Surrogate-model predictions

With ML-estimated HSE06, we obtain for the nearest-neighbour configuration of the Ge-on-In substitution and an extra N atom between lattice sites in InGaZnO4 (P2/m) (an ordered alloy) a binding energy in the neutral charge state of 1.39 eV.

With surrogate HSE06, we obtain for the P_N-V_Si complex in β-Si3N4 a fixed-charge binding energy (q = +3) of 8.77 eV.